# Predictions of a model fitted to DFT for known or invented materials (not simulated directly)

ML-r²SCAN+U run on K2LiAsO4 (space group P212121), at 300 K finished: monoisotopic lattice thermal conductivity = 0.9 W/m·K
ML-HSE06 with spin–orbit coupling run on Al0.5Ga0.5As/GaAs0.625P0.375 on Ge(110) (remark: this method failed a lab check) finished: VBO (first layer − the second layer) = -0.2 eV
ML-RPBE run on intermetallic CaPdZn11 (space group C2/m), (001) surface finished: ΔE_C (RPBE) = 3.3 eV
ML-r2SCAN run on intermetallic NiRh4Pt7 (space group P-3m1) finished: formation energy per atom = 0.0 eV per atom
an ML model of the study of adsorption in HSE06 (starting from r²SCAN's structures) run on Ti2Ir5Si (titanium iridium silicide) (space group Pbam), (110) surface finished: HSE06 adsorption energy of O = -0.7 eV
ML-r²SCAN+rVV10 run on MgCd3In4Te7Se7 (space group P-43m), at 300 K finished: monoisotopic lattice thermal conductivity = 1.3 W/m·K
ML-r2SCAN run on amorphous Al–Ge–Sr–O–N (24 at.% Al, 15.1 at.% Ge, 1.6 at.% Sr, 42.1 at.% O and 17.2 at.% N) (remark: a learned potential made the glass) finished: static dielectric constant = 10
ML-r²SCAN with HSE06 band edges run on SrSnO3 (strontium tin oxide) (space group Pnma), neodymium on the tin site (remark: further charges may be stable; 4f levels left out) finished: transition level ε(0/+1) measured from the VBM = 0.7 eV
ML-r²SCAN+rVV10 run on AlPb2Sb (space group I-42d), (110) surface finished: surface energy γ = 0.5 J/m2
ML-r2SCAN run on HfSnS4 (hafnium tin sulfide) (space group Pmc21), (012) surface finished: ionization energy = 6.4 eV
ML-HSE06 with spin–orbit coupling run on InxAl1−xAs (x = 0.6875)/GaSb heterojunction, pseudomorphic on InP(110) (remark: this method failed a lab check) finished: CBO (second layer − the first layer) = 0.4 eV
ML-r²SCAN+rVV10 run on BiLuGdPrI12 (space group P-1) (remark: 4f levels left out) finished: predicted E_gap = 2.5 eV
ML-r²SCAN with HSE06's shift run on amorphous Hf–Sr–Al–Si–O–N (14.8 at.% Hf, 10.3 at.% Sr, 9.1 at.% Al, 7 at.% Si, 41.1 at.% O and 17.6 at.% N) (remark: a learned potential made the glass; this method failed a lab check) finished: predicted Eg (Tauc) = 4.1 eV
ML-r²SCAN with HSE06 band edges run on interface between WB2 and 6H-SiC(0001) (remark: this method failed a lab check) finished: n-type Schottky barrier = 0.7 eV
ML-r²SCAN+U run on Sr3LaMn4O12 (space group P-42m) finished: predicted E_gap = 0.0 eV
ML-r2SCAN run on Pt6SnBi (space group I4mm) finished: predicted E_gap = 0.0 eV
ML-RPBE run on Ni2ZnO (nickel zinc oxide) (space group Fm-3m), (110) surface finished: RPBE adsorption energy of CH3 = 0.8 eV
ML-r2SCAN run on interface between ScNi2 and AlGaSb2(110) finished: interfacial energy γ = 0.3 J/m2
ML-RPBE run on intermetallic PbY6Ca5 (space group C2/m), (10-1) surface finished: RPBE adsorption energy of CO = -2.7 eV
ML-r²SCAN+rVV10 run on TaN(11-20) (P-6m2) on top of orthorhombic GeAsSe(001) (remark: this method failed a lab check) finished: work of separation = 1.8 J/m2
ML-r²SCAN+rVV10 run on amorphous Si10S90 (remark: a learned potential made the glass) finished: modulus of elasticity = 11 GPa
ML-r²SCAN with HSE06 band edges run on FeRe3O12 (space group P63/m), Re on Fe's site (remark: further charges may be stable) finished: transition level ε(0/+1) measured from the VBM = 2.7 eV
ML-HSE06 run on ordered ZnTe0.2S0.8 (space group I-4m2), point defect Te_i (remark: further charges may be stable) finished: transition level ε(0/+1) measured from the VBM = 0.5 eV
ML-HSE06 run on amorphous Ga–La–Ti–O–N (23.8 at.% Ga, 15.2 at.% La, 4.3 at.% Ti, 35.7 at.% O and 21 at.% N) (remark: a learned potential made the glass) finished: predicted band gap including tail states = 3.4 eV
ML-r2SCAN run on amorphous Al–Sc–Ti–O (34.2 at.% Al, 4.4 at.% Sc, 1.2 at.% Ti and 60.2 at.% O) (remark: a learned potential made the glass) finished: static dielectric constant = 10
ML-r²SCAN with hybrid band edges run on monolayer MoS2–amorphous Hf0.7Mg0.3O1.03N0.44 interface (remark: a learned potential made the glass; this method failed a lab check) finished: ΔEc (insulator relative to the semiconductor) = 2.3 eV
ML-r²SCAN+rVV10 run on ordered HgTe0.2Se0.8 (space group I-4) finished: shear modulus G = 13 GPa
an ML model of the study of adsorption in HSE06 (starting from r²SCAN's structures) run on CdMn5S8 (cadmium manganese sulfide) (space group C2/m), (20-1) surface finished: ΔE_ads(CH3) at the HSE06 level = 0.7 eV
ML-r2SCAN run on BaPaTaO6 (barium protactinium tantalum oxide) (space group P312) finished: hole eff. mass = 2.5 mₑ
ML-r2SCAN run on intermetallic Zr2AgZn (space group P4/mmm) finished: predicted E_gap = 0.0 eV
ML-r2SCAN run on CuHgTe2 (space group R3), (01-15) surface finished: surface energy γ = 0.2 J/m2
ML-r²SCAN+rVV10 run on RbGdNb2O7 (rubidium gadolinium niobium oxide) (space group Imma), (010) surface finished: ionization energy = 4.7 eV